According to ML-r2SCAN+rVV10, tetragonal In₃VCa₃S₈ (space group I4/mmm, no. 139) has a heat of formation of -1.44 eV/atom.

At the ML-r2SCAN+U level, triclinic CdCuZnP₂O₈ (space group P-1, no. 2) shows a heat of formation of -2.05 eV/atom.

According to ML-r2SCAN+rVV10, orthorhombic Ba₂GeTe₃ (space group Immm, no. 71) has a heat of formation of -1.35 eV/atom.

At the ML-r2SCAN+rVV10 level, tetragonal ZnAg₃Ba₂Sb₄ (space group P-4m2, no. 115) shows a heat of formation of -0.58 eV/atom.